Approximate values: calculated results with some random noise added.

Q: What is the approximate DFT-r2SCAN upper bound on the 3D migration barrier for migration of the Si interstitial in polar orthorhombic HfO2 (charge state +4)? A: about 3.5 eV.
We report the approximate DFT-r2SCAN upper-bound migration barrier for 2D percolation within the (0 1 0) plane for migration of the Fe interstitial in polar orthorhombic HfO2 (charge state 0, unpaired electrons: 2) as about 1.48 eV.
The approximate DFT-r2SCAN data give the upper bound on the 3D migration barrier for migration of the Cl interstitial in monoclinic ZrO2 (charge state +1) (remark: The r2SCAN search in 96 sites also met a path whose top is at only about 1.2 eV) as about 2.77 eV.
The approximate DFT-r2SCAN result for the upper bound on the 3D migration barrier of migration of the Pt interstitial in 4H-SiC (charge state +2) is about 2.9 eV.
According to approximate DFT-r2SCAN, the upper bound on the 3D migration barrier for Ti-vacancy-assisted migration of Ti-site Ru in C54 TiSi2 equals about 4.57 eV.
The approximate DFT-r2SCAN data give the upper bound on the 3D migration barrier for migration of the Na interstitial in wurtzite AlN (charge state +1) (remark: r2SCAN's barrier changed by +0.40 eV from the smaller supercell to the larger, so it may not be converged in the cell's size) as 2.5 eV.
The approximate DFT-r2SCAN upper-bound migration barrier for 2D percolation within the (0 1 0) plane for migration of the Si interstitial in polar orthorhombic HfO2 (charge state 0) is 1.83 eV.
If approximate DFT-r2SCAN is used for migration of the Ru interstitial in rhombohedral YOF (charge state +2) (remark: r2SCAN's barrier changed by +0.42 eV from the smaller supercell to the larger, so it may not be converged in the cell's size; In r2SCAN the search met a form with two or more host atoms on other elements' sites, 3.0 eV under the path's top; If the spin changes on the way, to 2 unpaired electrons, the barrier in r2SCAN could be as low as 4.18 eV; If the spin changes on the way, to 2 unpaired electrons, the barrier in HSE06 could be as low as 4.18 eV), the resulting upper bound on the 3D migration barrier is about 5.6 eV.
We report the approximate DFT-r2SCAN upper bound on the 3D migration barrier for migration of the K interstitial in β-Ga2O3 (charge state +1) as about 2.5 eV.
For reference, the approximate DFT-r2SCAN upper-bound migration barrier for 2D percolation within the (0 1 0) plane for Hf-vacancy-assisted migration of Hf-site Sn in polar orthorhombic HfO2 (charge state -4) (remark: The r2SCAN search in the smaller supercell gave a path whose top lies 0.5 eV above this path's highest saddle in that same cell; The r2SCAN search in 96 sites also met a path whose top is at only about 2.2 eV) is 2.71 eV.
